Output of a DFT surrogate for known or invented materials:

Calculations on the RbTbS2(10-14)/RbHoO2(10-11) heterojunction with ML-r2SCAN+rVV10 with HSE06 band edges (remark: 4f levels left out) yield a valence offset (film less substrate) of 1.3 eV.

With ML-r2SCAN+rVV10 with HSE06 band edges, we obtain for P2/c ZnWO4(110) on Fm-3m MgSe(100) a valence offset (film less substrate) of -3.0 eV.